Approximate values from a learned model for known or invented materials (not calculations)

With ML-DFT-r2SCAN, we obtain for Sr4Mg3Zn5 (space group P63/mmc) a compression modulus of 33.3 GPa. With ML-r2SCAN+rVV10, we obtain for Sb(0001) on NbC(001) (rock salt structure) (remark: this method failed a lab check) an ideal work of separation (W_sep) of 0.69 J m-2. With ML-DFT-r2SCAN, we obtain for the dilute limit of Zr doping in fcc gold an E_sol relative to the pure solute element of -1.84 eV. With ML-DFT-r2SCAN, we obtain for Ca5Au2/4H-SiC (0001) an areal energy density of the interface of 1.43 J m-2. Calculations on H_i in potassium cesium antimonide (space group Fm-3m) (under the most favorable growth conditions for the defect) with ML-r2SCAN+rVV10 with HSE06 band edges (remark: further charges may be stable) yield a formation energy ΔE_f with the Fermi level at the center of the bandgap of 1.42 eV. Calculations on Zn0.6875Cd0.3125Se/AlP on GaAs(001) with ML-HSE06+SOC (remark: this method failed a lab check) yield a CBM of the second layer relative to the first layer of 0.00 eV. With ML-r2SCAN, without spin-orbit coupling, averaged at 300 K, over all directions, we obtain for Ba3NiGe2AsSe3 (space group P213) an average hole effective mass of 3.8 m_0. With ML-BEEF-vdW, on RPBE's structures, we obtain for the (101) surface of Zr5Cu3 (space group P4/mmm) an E_ads(O) from BEEF-vdW of -3.13 eV.